Estimated by a model fitted to DFT

Formula	Symmetry	Case	Method	Result
zinc-blende InP	-	Pd interstitial with charge +1	ML-r2SCAN	migration barrier 0.45 eV
zinc-blende CdTe	-	0 state of Te-site S with an adjacent Te vacancy	estimated r2SCAN	long-range migration barrier 1.59 eV
W	Im-3m	vacancy-mediated germanium diffusion, bcc, on W's site, paired with a vacancy of W	ML-r2SCAN	migration barrier 2.19 eV
CaF2	-	+3 state of N_int, fluorite-type	ML-estimated r2SCAN	hopping barrier for long-range diffusion 0.94 eV
Si$_{3}$N$_{4}$ (trisilicon tetranitride)	#176	interstitial vanadium diffusion, β-phase, neutral charge state	estimated r2SCAN meta-GGA	migration barrier 0.7 eV
WSe2	P63/mmc	Zr interstitial with charge +4, bulk 2H	ML-r2SCAN	hopping barrier for long-range diffusion 1.58 eV
ZnTe	F-43m	Sn interstitial carrying total charge +2, zinc-blende	ML-estimated HSE06	kinetic barrier to long-range diffusion 1.12 eV
GaAs	F-43m	interstitial Nb diffusion, zinc-blende, charge 0	ML-r2SCAN	migration barrier 1.58 eV
zinc-blende ZnS	-	N_S-V_S pair carrying total charge +1	surrogate HSE06	migration barrier 2.07 eV
Sc2O3	-	Sb_i, q = +5, bixbyite	ML-r2SCAN	hopping barrier for long-range diffusion 2.56 eV
TiO2	-	Se(O) diffusing via V(O) [+2], anatase	surrogate HSE06	migration barrier 2.18 eV
SiC	-	+2 state of As_C–V_C pair, 4H	ML-HSE06	diffusion barrier 5.37 eV
ZrO2	P42/nmc	As migration by the vacancy mechanism, tetragonal, on O's site, paired with a vacancy of O, charge -1	surrogate r2SCAN	kinetic barrier to long-range diffusion 3.56 eV
TiC	-	O_C bound to a nearest-neighbour C vacancy, rock-salt	ML-estimated r2SCAN	long-range migration barrier 3.79 eV
bixbyite In2O3	-	+2 state of Sr on interstitial sites	surrogate r2SCAN	diffusion barrier 1.78 eV
germanium	-	Cu(Ge) diffusing via V(Ge) [+1]	estimated HSE06	migration barrier 0.83 eV
Si	-	0 state of Cr atom at an interstitial site, diamond-cubic	ML-r2SCAN	migration energy 0.85 eV
AlN	-	mobile interstitial O with charge +2, wurtzite	ML-r2SCAN	energy barrier for diffusion (excluding formation) 2.18 eV
zinc-blende AlAs	-	interstitially diffusing F in charge state +1	ML-estimated r2SCAN	hopping barrier for long-range diffusion 1.32 eV
SiGe	-	Mn interstitial in the +2 charge state, ordered zinc-blende	ML-estimated r2SCAN	activation energy for migration 0.71 eV
bulk 2H-MoS2	-	Ba interstitial carrying total charge +2	ML-estimated r2SCAN	kinetic barrier to long-range diffusion 1.43 eV
GeO2	-	Cu in interstitial configuration, q = 0, α-quartz	ML-predicted r2SCAN	diffusion barrier 0.17 eV
Co	P63/mmc	vacancy-mediated S_Co (V_Co partner), hcp	ML-estimated r2SCAN	migration energy 0.83 eV
HfO2	Pca21	Pd migration by the interstitial mechanism, polar orthorhombic, charge +2	surrogate r2SCAN	migration enthalpy 2.15 eV
BeO	-	Re interstitial carrying total charge +3, wurtzite	estimated HSE06	kinetic barrier to long-range diffusion 2.2 eV
zircon, ZrSiO4	-	As_int carrying total charge -1	estimated r2SCAN	migration enthalpy 0.62 eV
GaSb	-	Au in interstitial configuration in charge state +1, zinc-blende	ML-estimated HSE06	rate-limiting migration barrier 0.32 eV
TaC	-	In(C) diffusing via V(C), rock-salt	ML-r2SCAN	energy barrier for diffusion (excluding formation) 4.6 eV
Ag	Fm-3m	Zr_Ag–V_Ag complex, fcc	ML-predicted r2SCAN	kinetic barrier to long-range diffusion 0.74 eV
InGaZnO4	-	Pt in interstitial configuration in the +1 charge state, ordered crystalline	ML-r2SCAN	energy barrier for diffusion (excluding formation) 1.15 eV
BAs	-	Si_i [0], zinc-blende	estimated HSE06	hopping barrier for long-range diffusion 1.31 eV
ZnO	-	Ti_i, q = +4, wurtzite	ML-predicted HSE06	migration barrier 1.51 eV